Estimates, from a fitted model

Columns: ML-estimated tensile modulus [GPa]; ML-estimated thermal conductivity [W/(m K)]
MgAg0.9071Cu0.0579Ni0.005Sb0.99 61 3.22
Mg2.99Y0.01Sb1.04Bi0.96 38.5 1.24
TiCd2P12 (titanium cadmium phosphide) 90 2.81
yttrium zirconate (Y2Zr2O7) 233 2.21
IrPt5 intermetallic 206 42.2
Sn9Zr3P4O28 62 2.18
Ti0.69Nb0.31C (titanium niobium carbide) 494 33.9
Sc3Sb2 (scandium antimonide) 110 3.40